# A fitted model's guesses (not first-principles results)

Task: estimate the ML-DFT-HSE06 result for orthorhombic CaIr2O5 in Pbam.
Answer: estimated E_gap 0.37 eV

Q: What does ML-DFT-r2SCAN give for monoclinic Ca2La4Al3Si3Ir8 in P2_1/m?
A: The heat of formation is -0.95 eV atom⁻¹.

Q: What does ML-DFT-r2SCAN give for trigonal Rb2CoNaH6 in P-3m1?
A: The hole effective mass is 48 mₑ.

Task: estimate the ML-r2SCAN, quasi-harmonic to first order result for orthorhombic EuPdZn in Pnma.
Answer: mean linear thermal expansion coefficient at 300 K from r2SCAN 15.5 ppm/°C

Q: What does ML-r2SCAN+rVV10 give for Al(001) deposited on TiSi-terminated Ti5Si3(0001) (remark: this method failed a lab check)?
A: The reversible work per unit area to separate the interface into two free surfaces is 2.62 J/m².

Q: What does ML-r2SCAN+rVV10 give for orthorhombic C4H8AgNO2S in P2_12_12_1?
A: The hole effective mass is 3.8 mₑ.

Task: estimate the ML-DFT-r2SCAN result for amorphous Si–Lu–O–N (26.3 at.% Si, 14.8 at.% Lu, 27.1 at.% O and 31.8 at.% N) (remark: a learned potential made the glass).
Answer: static dielectric constant ε_0 11.0

Task: estimate the ML-r2SCAN+rVV10 with HSE06 band edges result for TiAl(101) deposited on PbWO4(101).
Answer: Φ_Bn 1.24 eV

Task: estimate the ML-r2SCAN+rVV10 with HSE06 band edges result for a film of rhombohedral Sr2NI(10-14) on TiO2(100) [P4_2/mnm].
Answer: valence-band edge of Sr2NI above that of TiO2 2.56 eV

Q: What does ML-DFT-HSE06 give for the (11-20) surface plane of hexagonal La3FeSbS7 in P6_3 (from the bulk band edges)?
A: The IP is 4.09 eV.

Task: estimate the ML-r2SCAN with HSE06 band edges result for a Li substitutional on Zn in orthorhombic Rb2ZnH4 in Pnma (remark: further charges may be stable).
Answer: (+/0) CTL above the VBM 1.47 eV

Q: What does ML-RPBE give for the (110) surface plane of tetragonal BaZn4Sn3 in P4/mmm?
A: The DFT (RPBE) adsorption energy for S* is -1.00 eV.

Q: What does ML-DFT-r2SCAN give for Ba2Ac3La10Au5 in P2/m?
A: The heat of formation is -0.44 eV atom⁻¹.

Q: What does ML-DFT-r2SCAN give for orthorhombic Ba2Re3Ge4Ir3 in Cmcm?
A: The bare plasma frequency ω_pl is 2.23 eV.

Task: estimate the ML-DFT-HSE06 result for orthorhombic LiTi2Ir3 in Imma.
Answer: estimated E_gap 0.00 eV

Task: estimate the ML-DFT-r2SCAN result for the (110) surface plane of tetragonal Co8NiPd3 in P4/mmm.
Answer: surface energy σ 2.07 J/m²

Q: What does ML-HSE06 + SOC give for the interface of CdSe with Mg0.125Cd0.875Te, pseudomorphic on CdS0.25Te0.75(001) (remark: this method failed a lab check)?
A: The valence-band edge of CdSe above that of Cd0.875Mg0.125Te is -0.57 eV.

Task: estimate the ML-DFT-r2SCAN result for a dilute Si solute in Ag in Fm-3m.
Answer: heat of solution with respect to the pure elemental solute 0.88 eV

Q: What does ML-r2SCAN+rVV10 give for triclinic C5H6F6O2 in P1?
A: The CBM effective mass is 3.0 mₑ.

Q: What does ML-r2SCAN+rVV10 with HSE06 band edges give for Fd-3m LuIr2(111) on Fm-3m Na2Te(110) (remark: this method failed a lab check)?
A: The Φ_Bn is 0.62 eV.

Task: estimate the ML-DFT-r2SCAN result for the (212) surface plane of tetragonal Zr8MnPd3In4 in P4/mmm.
Answer: surface energy σ 1.54 J/m²

Task: estimate the ML-r2SCAN+rVV10 result for tetragonal CuGeTe4 in I4_1.
Answer: shear modulus of elasticity 20.4 GPa

Task: estimate the ML-DFT-r2SCAN result for triclinic V3MoAl in P-1.
Answer: bare plasma frequency ω_pl 2.31 eV

Task: estimate the ML-r2SCAN+rVV10 result for amorphous Mg–B–O (27.8 at.% Mg, 17.8 at.% B and 54.4 at.% O) (remark: a learned potential made the glass).
Answer: density 2.71 g/cc

Task: estimate the ML-DFT-HSE06 result for tetragonal Cu2CdSiO4 in I-42m.
Answer: static dielectric constant 10.4

Task: estimate the ML-DFT-r2SCAN result for amorphous GeSeS (atomic ratio Ge:Se:S = 25:44:31) (remark: a learned potential made the glass).
Answer: static dielectric constant ε_0 6.58

Q: What does ML-DFT-r2SCAN give for cubic Ti3Al3Pd5 in F-43m?
A: The electrical resistivity at 300 K is 142 μΩ·cm.

Q: What does ML-r2SCAN+rVV10 give for amorphous Zr–Ti–Nb–O (15.6 at.% Zr, 12 at.% Ti, 4.9 at.% Nb and 67.5 at.% O) (remark: a learned potential made the glass)?
A: The density is 4.85 g/cc.

Task: estimate the ML-DFT-r2SCAN result for orthorhombic ZnAlPS in Pmn2_1.
Answer: hole effective mass 0.61 mₑ

Q: What does ML-DFT-r2SCAN give for a largely disordered CaAl/a-HfO2 gate stack (remark: a learned potential made the glass)?
A: The unrelaxed W_sep is 2.93 J/m².

Q: What does ML-DFT-r2SCAN give for triclinic Na2Cd3GeTe3Se3 in P1?
A: The hole effective mass is 0.80 mₑ.

Q: What does ML-HSE06 + SOC give for the interface of ZnTe with Cd0.75Zn0.25Se, pseudomorphic on Zn0.5625Cd0.4375Te(001) (remark: this method failed a lab check)?
A: The valence-band edge of ZnTe above that of Zn0.25Cd0.75Se is 0.66 eV.